ML estimates for real and hypothetical materials (not calculations)

Co2SnPb3S6O24 [C2/m] by ML-r2SCAN shifted to the HSE06 gap => onset of direct absorption at 10 per μm 6.09 eV
AuAlTe [C2/m] by ML-r2SCAN+rVV10 => zero point energy 29.0 meV/atom
SrLa2GeO6 [R3] by ML-DFT (r2SCAN) => density 6.05 g/cm³
Sr2Ir3O8 [C2/m] by ML-DFT (r2SCAN) => minimum lattice thermal conductivity 0.87 W/(m K)
Bi3MgZn [Pmmm, orthorhombic] by ML-DFT (r2SCAN) => elastic constant (C11) 61 GPa
Co4IrSb3Ti3Zn [P4/nmm, tetragonal] by ML-DFT (r2SCAN) => size of the spin polarisation at Fermi level 55.2 %
HgSbSe3F [P3m1] by ML-r2SCAN+rVV10 => cohesive energy 2.67 eV/atom
B6Ba3Ge2O16 [P-1, triclinic] by ML-DFT (r2SCAN) => universal anisotropy index 1.32
Ag2HfO3 [P2_1/m, monoclinic] by ML-r2SCAN+rVV10 => net moment 0.000 μB/atom
Ca8Fe5Ga3O20 [P1, triclinic] by ML-r2SCAN+U => hole mass (along c) 1.38 m_e
AgBaF9In2 [P-31m, trigonal] by ML-DFT (r2SCAN) => net moment 0.000 μB/atom
H5Pb6Tl [C2/m, monoclinic] by ML-r2SCAN+rVV10 => cohesive energy 2.60 eV/atom
Au2Fe3Mn3 [I4/m, tetragonal] by ML-DFT (r2SCAN) => longitudinal sound speed 4.32 km/s
CuYTe2 [P3m1] by ML-r2SCAN+rVV10 shifted to the HSE06 gap => estimated onset above band gap 0.944 eV
Cl8Li2PbPu [P-1, triclinic] by ML-r2SCAN+rVV10 shifted to the HSE06 gap => onset of direct absorption at 10 per μm 3.16 eV
AsBaBiW2 [P4/nmm, tetragonal] by ML-r2SCAN+rVV10 => absorption of a small sphere in water (400 to 700 nm) 11.5 μm²/μm³